Please note that all values here are machine-learned estimates of the indicated method's results, not actual calculations or measurements. Some random noise has been added.

In estimated r2SCAN, the solute segregation energy (energy with the dopant at its preferred interface site less that with it in the semiconductor) associated with Sn at a site normally held by Si at the buried interface of amorphous Al0.5Ca0.5O0.91N0.23-covered Si3Ge(001) (remark: an idealized interface; a learned potential made the glass) is 0.4 eV.
For the bulk-to-interface segregation energy for substitutional S on the Si site at the interface that SiGe(110) forms with LaSn3 (remark: an idealized interface), the estimated r2SCAN value is -3.4 eV.
In this work, the bulk-to-interface transfer energy (dopant energy at the best interface site minus that in the semiconductor) for Al at a site normally held by Si at the interface of Au (fcc) on Si(111) (remark: an idealized interface) at the estimated r2SCAN level is about -2.0 eV.
The predicted best-site segregation energy for the Cu/Si(110) interface with C at an interstitial site (remark: an idealized interface), using estimated r2SCAN, is -0.9 eV.
